These calculated values have been blurred a little, so none is exact

{"formula": "zinc-blende gallium arsenide", "case": "nearest-neighbor Ga_As–Se_As pair", "xc": "approximate hybrid DFT (HSE06)", "association energy for (Ga_As–Se_As)^- formed from Ga_As^2- + Se_As^+ (energy released on pairing) [eV]": 0.42}
{"formula": "wurtzite gallium nitride", "case": "nearest-neighbor Mn_Ga–Sn_Ga pair", "xc": "approximate hybrid DFT (HSE06)", "association energy for neutral defects (energy released on pairing) [eV]": 2.31}
{"formula": "baddeleyite-type hafnium oxide", "case": "nearest-neighbor La_Hf–Sn_Hf pair", "xc": "approximate hybrid DFT (HSE06)", "association energy for (La_Hf–Sn_Hf)^- formed from La_Hf^- + Sn_Hf^0 (energy released on pairing) [eV]": 0.14}
{"formula": "4H-silicon carbide", "case": "nearest-neighbor As_Si–Ti_Si pair", "xc": "approximate hybrid DFT (HSE06)", "association energy for (As_Si–Ti_Si)^+ formed from As_Si^+ + Ti_Si^0 (energy released on pairing) [eV]": -0.1}
{"formula": "beta-silicon nitride", "sg": "P6_3/m", "case": "nearest-neighbor C_Si–H_i pair", "xc": "approximate hybrid DFT (HSE06)", "association energy for (C_Si–H_i)^3- formed from C_Si^2- + H_i^- (energy released on pairing) [eV]": 1.29}
{"formula": "zinc-blende SiGe", "case": "nearest-neighbor P_Si–F_i pair, an ordered alloy", "xc": "approximate hybrid DFT (HSE06)", "remark": "P_Si–F_i(+2) can rearrange into a lower defect; P_Si(+1) can rearrange into a lower defect; F_i(+1) can rearrange into a lower defect; F_i can rearrange into a lower defect", "association energy for (P_Si–F_i)^2+ formed from P_Si^+ + F_i^+ (energy released on pairing) [eV]": -0.59}
{"formula": "baddeleyite (zirconia)", "case": "nearest-neighbor F_O–Si_Zr pair", "xc": "approximate hybrid DFT (HSE06)", "charge-state transition level (+/-) under the CBM [eV]": 0.41}
{"formula": "α-quartz SiO2", "sg": "P3221", "case": "Mg on Si's site next to Zr on Si's site", "xc": "approximate hybrid DFT (HSE06)", "remark": "Mg_Si–Zr_Si(0) has rearranged away from the named sites; the host may rearrange around Mg_Si–Zr_Si(0); the host may rearrange around Mg_Si(0)", "association energy for (Mg_Si–Zr_Si)^0 formed from Mg_Si^0 + Zr_Si^0 (energy released on pairing) [eV]": 2.09}